formula & space group & system & functional & remark & result \\
\hline
hexagonal Mg3AlN3 & #194 & H_{i} defect & an ML model of the study of a defect (r²SCAN, against HSE06's band edges) & further charges may be stable & formation energy of the defect with the Fermi level at mid-gap, under growth conditions that favour it 0.2 eV \\
orthorhombic BaCuScS3 & #63 & La_{Ba} defect, growth conditions giving the lowest defect formation energy & ML-r²SCAN with HSE06 band edges & further charges may be stable & energy of defect formation with the Fermi level at the gap centre 0.1 eV \\
SrTi4O9 & Pmmn & interstitial S & an ML model of the study of a defect (r²SCAN, against HSE06's band edges) & further charges may be stable & formation energy of the defect with the Fermi level at mid-gap, under growth conditions that favour it 0.9 eV \\
monoclinic Pt2SnSe6 & #12 & Pt_{Sn} defect, growth conditions giving the lowest defect formation energy & ML-r²SCAN+rVV10 with HSE06 band edges & further charges may be stable & energy of defect formation with the Fermi level at the gap centre 0.2 eV \\
tetragonal CdGa2SiAs4 & #121 & Hf_{Ga} defect & an ML model of the study of a defect (r²SCAN+rVV10, against HSE06's band edges) & further charges may be stable & formation energy of the defect with the Fermi level at mid-gap, under growth conditions that favour it 1.7 eV \\
ZnCd7Si8As16 & I-42d & Cd on As's site, in the growth that favours it most & ML-r²SCAN+rVV10 with HSE06 band edges & further charges may be stable & energy of defect formation with the Fermi level at the gap centre 1.9 eV \\
monoclinic Sr3AlWN5 & #15 & Al_{i} defect, growth conditions giving the lowest defect formation energy & ML-r²SCAN with HSE06 band edges & further charges may be stable & energy of defect formation with the Fermi level at the gap centre 2.5 eV \\
tetragonal CdGeP2 & #122 & Ge_{P} defect, growth conditions giving the lowest defect formation energy & ML-r²SCAN with HSE06 band edges & further charges may be stable & energy of defect formation with the Fermi level at the gap centre 0.9 eV \\